## SmEuTeO6 (P-1, no. 2), (01-1) surface
an ML model of the study of adsorption in HSE06 (starting from r2SCAN's structures) results
adsorption energy E_ads of CO calculated with the HSE06 hybrid functional: -0.6 eV

## Gd2FeGaO6 (P21/c), (111) surface
an ML model of the study of adsorption in HSE06+D4 (starting from r2SCAN's structures) results
ΔE_ads of H (HSE06-D4): -1.0 eV

## Sc4ZrN5 (I4/mmm, no. 139), (631) surface
an ML model of the study of adsorption in HSE06 (starting from r2SCAN's structures) results
HSE06 adsorption energy of O: 0.2 eV

## Sc2PtSi3 (Fmmm, no. 69), (111) surface
ML-BEEF-vdW, on RPBE's structures results
ΔE_ads of H* (DFT, BEEF-vdW): -0.2 eV

## Pt3Ag2Au4 (C2/m, no. 12), (20-1) surface
ML-RPBE results
adsorption energy of atomic nitrogen at the GGA-RPBE level: 1.5 eV

## Tl3SbS4 (I-42m, no. 121), (101) surface
an ML model of the study of adsorption in HSE06 (starting from r2SCAN+rVV10's structures) results
HSE06 adsorption energy of H: 0.7 eV

## Co2GaB2 (C2/m, no. 12), (011) surface
ML-RPBE results
adsorption energy of atomic oxygen at the GGA-RPBE level: -0.4 eV

## Ba6Ca (R-3m, no. 166), (10-14) surface
ML-RPBE results
adsorption energy of atomic hydrogen at the GGA-RPBE level: -0.5 eV

## Ca5Rh4Hg2 (I4/mmm), (001) surface
ML-r²SCAN results
r²SCAN adsorption energy of H: -0.4 eV

## MnNi7 (Fm-3m, no. 225), (111) surface
ML-r²SCAN results
r²SCAN adsorption energy of S: -2.2 eV

## Sc5HfAl6 (Immm, no. 71), (011) surface
an ML model of the study of adsorption in HSE06+D4 (starting from r2SCAN's structures) results
ΔE_ads of H (HSE06-D4): -1.1 eV

## CoGa2 (Fddd, no. 70), (011) surface
ML-RPBE results
*OH adsorption energy ΔE from RPBE: -0.1 eV